Estimates for ideal, clean interfaces

Q: What does ML-predicted r2SCAN+rVV10 give for cubic MgAg (110) on top of cubic CoSi₂ (111)?
A: The separation work is 2.2 J/m².

Q: What does ML-predicted r2SCAN+rVV10 give for rhombohedral Ti₈C₅ (011̄5) on top of orthorhombic CaSO₄ (001) (remark: this method failed a lab check: work of separation)?
A: The separation work is 0.7 J/m².